Machine-learning estimates, not calculations

crystal & functional & remark & result \\
\hline
BaZrO3 (110)/SrN6 (011) & ML-r²SCAN+rVV10 & - & interface separation energy 1.38 J/m^2 \\
P63/mmc AuSn(10-11) on I4/mcm Co2B(110) & ML-r²SCAN+rVV10 & - & interface separation energy 3.8 J/m^2 \\
TiTe2 (0001)/K3Sb (0001) & ML-r²SCAN+rVV10 & this method failed a lab check: work of separation & interface separation energy 0.53 J/m^2 \\
Ni (111) on Mo-terminated Mo2B (001) (CuAl2 structure) & ML-r²SCAN+rVV10 & this method has passed no lab check, and failed one on pairs that react & work of interfacial separation per unit area 4.94 J/m^2 \\
TiRe (100)/Nb3B2 (110) & ML-r²SCAN+rVV10 & - & interface separation energy 5.43 J/m^2 \\
YbHg (100)/GdGaO3 (100) & ML-r²SCAN+rVV10 & this method failed a lab check: work of separation & interface separation energy 1.63 J/m^2 \\
TbMg (100)/δ-NbN (100) & ML-r²SCAN+rVV10 & - & interface separation energy 2.47 J/m^2 \\
P4/mmm NbRu(111) on P-6m2 WC(11-20) & ML-r²SCAN+rVV10 & - & interface separation energy 4.9 J/m^2 \\
I4/mcm Mo5Si3(100) on Fm-3m PbSe(100) & ML-r²SCAN+rVV10 & this method failed a lab check: work of separation & interface separation energy 1.96 J/m^2 \\
Pt(001) on Al-ended Nb2AlC(0001) (211 MAX structure) & ML-r²SCAN+rVV10 & this method has passed no lab check, and failed one on pairs that react & work of interfacial separation per unit area 5.8 J/m^2 \\
SmRh (100)/MgV2O6 (10-1) & ML-r²SCAN+rVV10 & this method failed a lab check: work of separation & interface separation energy 2.67 J/m^2 \\
Y(0001) on Hf-ended SrHfO3(101) (orthorhombic perovskite structure) & ML-r²SCAN+rVV10 & this method failed a lab check: a work of adhesion's change between two substrates & work of interfacial separation per unit area 1.79 J/m^2 \\
Pbcn Mo2C(101) on Pnma GeSe(100) & ML-r²SCAN+rVV10 & this method failed a lab check: work of separation & interface separation energy 2.12 J/m^2 \\
P-4m2 AlInAs2(100) [zincblende (110)] on P4/nmm LaOCl(001) & ML-r²SCAN+rVV10 & - & interface separation energy 0.48 J/m^2 \\
Ru (0001)/Mo3B2 (110) & ML-r²SCAN+rVV10 & - & interface separation energy 5.87 J/m^2 \\
P63/mmc Dy(0001) on C2/m CoGe(001) & ML-r²SCAN+rVV10 & - & interface separation energy 3.79 J/m^2 \\
Mo2C (101)/Na (111) & ML-r²SCAN+rVV10 & - & interface separation energy 1.62 J/m^2 \\
V (110)/LaCuO2 (01-12) & ML-r²SCAN+rVV10 & this method failed a lab check: work of separation & interface separation energy 2.78 J/m^2 \\
Ni3Ge (100)/LaOCl (001) & ML-r²SCAN+rVV10 & this method failed a lab check: work of separation & interface separation energy 0.93 J/m^2 \\
Pd16S7 (110)/PtIn2 (110) & ML-r²SCAN+rVV10 & - & interface separation energy 2.49 J/m^2 \\
Co2AlSi2 (11-20)/YN (100) & ML-r²SCAN+rVV10 & this method failed a lab check: work of separation & interface separation energy 1.4 J/m^2 \\
P213 PdGa(100) on Pm-3m ScAl3(110) & ML-r²SCAN+rVV10 & - & interface separation energy 2.41 J/m^2 \\
HoAs (100)/TlAlF4 (001) & ML-r²SCAN+rVV10 & this method failed a lab check: work of separation & interface separation energy 0.37 J/m^2 \\
ThNi2 (10-11)/TaS2 (0001) & ML-r²SCAN+rVV10 & - & interface separation energy 2.15 J/m^2 \\